Values estimated by a neural network for possibly hypothetical materials (not first-principles results):

Within ML-r2SCAN+rVV10, amorphous C66B16Si9N9 at 3.048 g/cm³ (remark: a learned potential made the glass) is found to have an E-modulus of 479 GPa. Within ML-r²SCAN, Fe–La–B–P metallic glass (69 at.% Fe, 6 at.% La, 14 at.% B and 11 at.% P) (remark: a learned potential made the glass; the modulus is about 15% above a fully relaxed glass's) is found to have an E-modulus of 130 GPa.